# Neural-network predictions

MnPt2Sn (Cmcm); ML-r²SCAN; reflectivity at 650 nm 54 %
Ti4WAl3 (P4/mmm); ML-r²SCAN; reflectivity at 650 nm 57 %
Pd₂AlSb (Fm3̄m); ML-r²SCAN; reflectivity at 650 nm 57 %
ScZn₂Ru₃Pt (Pmmm); ML-r²SCAN; reflectivity at 650 nm 64 %